| formula | space group | system | method | result |
|---|---|---|---|---|
| CaBe2O3 | #62 | - | ML-r²SCAN | isotopically pure average lattice thermal conductivity at room temperature (r2SCAN, BTE) 8.3 W/m-K |
| ScV3O9 | #9 | at 300 K | ML-r²SCAN | isotopically pure lattice thermal conductivity 1.30 W/m-K |
| MgGaON | Pca21 | - | ML-r²SCAN | isotopically pure average lattice thermal conductivity at room temperature (r2SCAN, BTE) 62 W/m-K |
| InGeS3 | R-3 | at 300 K | ML-r2SCAN+rVV10 | isotopically pure lattice thermal conductivity 5.6 W/m-K |
| La2ThAs4S11 | #196 | at 300 K | ML-r2SCAN+rVV10 | isotopically pure lattice thermal conductivity 0.63 W/m-K |
| Tl2Ag2NpS4 | C2/m | at 300 K | ML-r2SCAN+rVV10 | isotopically pure lattice thermal conductivity 0.59 W/m-K |
| Bi4Al2Se9 | #165 | - | ML-r2SCAN+rVV10 | isotopically pure average lattice thermal conductivity at room temperature (r2SCAN, BTE) 0.84 W/m-K |
| Rb2Pt3US6 | #69 | at 300 K | ML-r²SCAN | isotopically pure lattice thermal conductivity 1.30 W/m-K |
| Sr(GaO)2(PO4)2 | #43 | at 300 K | ML-r2SCAN+U | isotopically pure lattice thermal conductivity 1.66 W/m-K |
| GeAs4S7 | #11 | at 300 K | ML-r2SCAN+rVV10 | isotopically pure lattice thermal conductivity 1.47 W/m-K |
| Rb2Li2Ac2AlGaS8 | P21/c | - | ML-r²SCAN | isotopically pure average lattice thermal conductivity at room temperature (r2SCAN, BTE) 0.67 W/m-K |
| MnGe2Se4 | C2/m | - | ML-r²SCAN | isotopically pure average lattice thermal conductivity at room temperature (r2SCAN, BTE) 1.74 W/m-K |
| Li2Be13Te14 | #17 | - | ML-r2SCAN+rVV10 | isotopically pure average lattice thermal conductivity at room temperature (r2SCAN, BTE) 13.2 W/m-K |
| BaSrZr2S6 | #26 | temperature: 300 | ML-r²SCAN | isotopically pure average lattice thermal conductivity at room temperature (r2SCAN, BTE) 1.34 W/m-K |
| B2AsP | #115 | temperature: 300 | ML-r2SCAN+rVV10 | isotopically pure average lattice thermal conductivity at room temperature (r2SCAN, BTE) 323 W/m-K |
| AgMgAlSe3 | #8 | - | ML-r2SCAN+rVV10 | isotopically pure average lattice thermal conductivity at room temperature (r2SCAN, BTE) 1.73 W/m-K |
| Rb3Ag3As2 | #166 | - | ML-r2SCAN+rVV10 | isotopically pure average lattice thermal conductivity at room temperature (r2SCAN, BTE) 0.73 W/m-K |
| Fe2H2IBrO2 | #12 | at 300 K | ML-r2SCAN+U | isotopically pure lattice thermal conductivity 2.13 W/m-K |
| ZnPdTeO6 | P-31c | at 300 K | ML-r2SCAN+rVV10 | isotopically pure lattice thermal conductivity 10.4 W/m-K |
| chalcopyrite copper iron disulfide | - | at 300 K | ML-r²SCAN | isotopically pure lattice thermal conductivity 11.0 W/m-K |
| Mg2ZnSb2 | P42/nmc | temperature: 300 | ML-r2SCAN+rVV10 | isotopically pure average lattice thermal conductivity at room temperature (r2SCAN, BTE) 1.28 W/m-K |
| Cs2GaAlSn4 | #4 | temperature: 300 | ML-r²SCAN | isotopically pure average lattice thermal conductivity at room temperature (r2SCAN, BTE) 0.86 W/m-K |
| Cs2MnSiS4 | #70 | - | ML-r2SCAN+rVV10 | isotopically pure average lattice thermal conductivity at room temperature (r2SCAN, BTE) 0.82 W/m-K |
| LiCd4MoP5O20 | #2 | - | ML-r²SCAN | isotopically pure average lattice thermal conductivity at room temperature (r2SCAN, BTE) 1.50 W/m-K |
| SmZnAsS | #29 | - | ML-r²SCAN | isotopically pure average lattice thermal conductivity at room temperature (r2SCAN, BTE) 2.70 W/m-K |
| SrIn2GeO6 | #2 | temperature: 300 | ML-r²SCAN | isotopically pure average lattice thermal conductivity at room temperature (r2SCAN, BTE) 3.8 W/m-K |
| LiScF4 (lithium scandium tetrafluoride) | #88 | at 300 K | ML-r²SCAN | isotopically pure lattice thermal conductivity 5.1 W/m-K |
| CaSn(SO4)2 | #164 | at 300 K | ML-r²SCAN | isotopically pure lattice thermal conductivity 1.11 W/m-K |
| Na2Li14Pb3O14 | #14 | at 300 K | ML-r²SCAN | isotopically pure lattice thermal conductivity 2.40 W/m-K |
| RbLaSiSe4 | #4 | at 300 K | ML-r2SCAN+rVV10 | isotopically pure lattice thermal conductivity 0.60 W/m-K |
| Ca8Nb4Sn3O24 | P2 | at 300 K | ML-r2SCAN+rVV10 | isotopically pure lattice thermal conductivity 3.3 W/m-K |
| Rb2Sr3Al6TeSe12 | #1 | at 300 K | ML-r2SCAN+rVV10 | isotopically pure lattice thermal conductivity 0.50 W/m-K |